- La3YPd4Se14 (Fd-3m), at 300 K: ML-r²SCAN thermal diffusivity of the lattice 1.2 mm²/s
- Hg2CdSe2S (P4/nmm), at 300 K: ML-r²SCAN+rVV10 thermal diffusivity of the lattice 0.4 mm²/s